Compound	Space group	Functional	Heat of formation [eV atom⁻¹]
Nb₄AlC₂P	P6̄m2	ML-r2SCAN	-0.73
Ra₂ThS₄	I4/mmm	ML-r2SCAN+rVV10	-2.33
Ba₂SnBi₄	I4/mmm	ML-r2SCAN+rVV10	-0.58
ordered SrSi₀.₅SnGe₀.₅S₄	P2₁/m	ML-r2SCAN+rVV10	-1.14